ML estimates for real and hypothetical materials (not simulated directly):

low-temperature V3O5, neutral missing O atom, μ_O at the O-rich limit
functional: ML-r2SCAN+U
change in net magnetisation: 2.1 μB

GaSeF6 (space group No. 25), neutral missing Se atom, μ_Se at the Se-rich limit
functional: ML-r2SCAN+U
change in net magnetisation: 0.0 μB

Nb3Cr3Co2S12 (space group No. 44), neutral missing Nb atom, μ_Nb at the Nb-rich limit
functional: ML-DFT (r2SCAN)
change in net magnetisation: 0.3 μB

VP (space group No. 225), neutral missing vanadium atom, μ_V at the V-rich limit
functional: ML-DFT (r2SCAN)
change in net magnetisation: 1.2 μB

FeVO4 (space group No. 13), neutral missing Fe atom, μ_Fe at the Fe-rich limit
functional: ML-DFT (r2SCAN)
change in net magnetisation: 3.3 μB

BaInBi2Sb2 (space group P3m1), neutral In vacancy, In-rich
functional: ML-r2SCAN+rVV10
change in net magnetisation: 0.0 μB

Fe3Sb2C3 (space group No. 2), neutral missing Fe atom, μ_Fe at the Fe-rich limit
functional: ML-DFT (r2SCAN)
change in net magnetisation: 2.1 μB

Y6Pd2Mg (space group No. 71), neutral missing Y atom, μ_Y at the Y-rich limit
functional: ML-DFT (r2SCAN)
change in net magnetisation: 0.0 μB

GeO2 (space group I41/acd), neutral O vacancy, O-rich
functional: ML-r2SCAN+rVV10
change in net magnetisation: 0.0 μB

AlPd3 (space group No. 194), neutral missing Pd atom, μ_Pd at the Pd-rich limit
functional: ML-DFT (r2SCAN)
change in net magnetisation: 0.0 μB

SrPd4As12 (space group No. 204), neutral missing Pd atom, μ_Pd at the Pd-rich limit
functional: ML-DFT (r2SCAN)
change in net magnetisation: 0.0 μB

Y2Au3Ga5 (space group Cmc21), neutral Ga vacancy, Ga-rich
functional: ML-DFT (r2SCAN)
change in net magnetisation: 0.0 μB